Estimates for ideal, clean interfaces

## cubic SrMg (110)/fcc Ag (111) stack
ML-r2SCAN+rVV10 results
work of separation (WoS): 1.7 J/m^2

## fcc Cu (100)/rhombohedral Ge₄As₂Te₇ (0001) stack
ML-r2SCAN+rVV10 results
remark: this method failed a lab check: work of separation
work of separation (WoS): 1.3 J/m^2

## Zr (0001) in contact with rock salt-type ZrN (110)
ML-r2SCAN+rVV10 results
remark: this method has passed no lab check, and failed one on pairs that react
interfacial cleavage energy: 3.9 J/m^2

## I4/mcm CuAl2(211) on P-43m Cu3TaSe4(110)
ML-r2SCAN+rVV10 results
remark: this method failed a lab check: work of separation
work of separation (WoS): 1 J/m^2

## Pt₃Sn (111) in contact with Si-terminated FeSi-type CoSi (111)
ML-r2SCAN+rVV10 results
remark: this method has passed no lab check, and failed one on pairs that react
interfacial cleavage energy: 3.3 J/m^2

## tetragonal MnIr (112)/rhombohedral Y₆WO₁₂ (101̄1) stack
ML-r2SCAN+rVV10 results
remark: this method failed a lab check: work of separation
work of separation (WoS): 1.9 J/m^2

## cubic LaZn (110)/tetragonal HgCdTe₂ (112) [zincblende (110)] stack
ML-r2SCAN+rVV10 results
remark: this method failed a lab check: work of separation
work of separation (WoS): 1.6 J/m^2

## cubic CoSi (111)/orthorhombic CaAg (010) stack
ML-r2SCAN+rVV10 results
work of separation (WoS): 2.4 J/m^2

## Cmcm NiB(111) on Pna21 ZnSiN2(100)
ML-r2SCAN+rVV10 results
remark: this method failed a lab check: work of separation
work of separation (WoS): 2.4 J/m^2

## α-Ga (111)/cubic GaAs (100) stack
ML-r2SCAN+rVV10 results
remark: this method failed a lab check: work of separation
work of separation (WoS): 1.3 J/m^2

## hexagonal YCu₅ (0001)/trigonal TiS₂ (0001) stack
ML-r2SCAN+rVV10 results
remark: this method failed a lab check: work of separation
work of separation (WoS): 2.1 J/m^2

## cubic YbHg (110)/L12 NbIr₃ (100) stack
ML-r2SCAN+rVV10 results
work of separation (WoS): 3.3 J/m^2

## orthorhombic Sr₃As₄ (110)/tetragonal AgLaOS (102) stack
ML-r2SCAN+rVV10 results
work of separation (WoS): 0.9 J/m^2

## pyrochlore Bi₂Ru₂O₇ (111)/monoclinic Ga₂S₃ (010) stack
ML-r2SCAN+rVV10 results
remark: this method failed a lab check: work of separation
work of separation (WoS): 0.9 J/m^2

## Fm-3m Al(110) on Fm-3m KH(100)
ML-r2SCAN+rVV10 results
remark: this method failed a lab check: work of separation
work of separation (WoS): 0.6 J/m^2

## hexagonal Zr₅Si₃ (101̄0)/fcc Co (110) stack
ML-r2SCAN+rVV10 results
work of separation (WoS): 4.2 J/m^2

## orthorhombic Ta₃N₅ (001)/tetragonal AgAlS₂ (110) stack
ML-r2SCAN+rVV10 results
work of separation (WoS): 1.9 J/m^2

## tetragonal Cu₂CdSiTe₄ (001)/cubic KHgF₃ (100) stack
ML-r2SCAN+rVV10 results
work of separation (WoS): 0.8 J/m^2

## Fd-3m LaPt2(110) on Pm-3m TmIn3(110)
ML-r2SCAN+rVV10 results
work of separation (WoS): 2.6 J/m^2

## spinel Mg₂GeO₄ (110)/orthorhombic SrZrO₃ (001) stack
ML-r2SCAN+rVV10 results
work of separation (WoS): 3.1 J/m^2

## cubic Ca (100)/fcc Rh (100) stack
ML-r2SCAN+rVV10 results
work of separation (WoS): 3.2 J/m^2

## α-Pt₂Si (101)/orthorhombic Te₂SO₇ (110) stack
ML-r2SCAN+rVV10 results
remark: this method failed a lab check: work of separation
work of separation (WoS): 0.7 J/m^2

## Pnma PtGe(101) on Fm-3m Au(110)
ML-r2SCAN+rVV10 results
work of separation (WoS): 2.2 J/m^2

## ε-ZnO₂H₂ (010)/trigonal GaPO₄ (0001) stack
ML-r2SCAN+rVV10 results
work of separation (WoS): 2.2 J/m^2

## P63/mmc Ru(10-10) on I4/mcm Zr2Si(211)
ML-r2SCAN+rVV10 results
work of separation (WoS): 5.2 J/m^2

## hexagonal Dy (0001)/rhombohedral HgIn (101̄4) stack
ML-r2SCAN+rVV10 results
work of separation (WoS): 2.4 J/m^2

## rhombohedral LaCuO₂ (011̄2)/tetragonal ZnF₂ (110) stack
ML-r2SCAN+rVV10 results
work of separation (WoS): 0.9 J/m^2

## P-3m1 CaO2H2(0001) on Fm-3m Li2O(111)
ML-r2SCAN+rVV10 results
work of separation (WoS): 0.5 J/m^2

## orthorhombic Pd₃Te₂ (021)/spinel Mg₂GeO₄ (111) stack
ML-r2SCAN+rVV10 results
remark: this method failed a lab check: work of separation
work of separation (WoS): 1.3 J/m^2

## orthorhombic Ge₂ON₂ (110)/trigonal GeO₂ (101̄0) stack
ML-r2SCAN+rVV10 results
work of separation (WoS): 3.4 J/m^2

## Zn(0001) on ZrN(110) (rock salt structure)
ML-r2SCAN+rVV10 results
remark: this method has passed no lab check, and failed one on pairs that react
interfacial cleavage energy: 2.2 J/m^2

## tetragonal Hf₂Ge (112)/tetragonal Y₂BiO₂ (001) stack
ML-r2SCAN+rVV10 results
work of separation (WoS): 2.4 J/m^2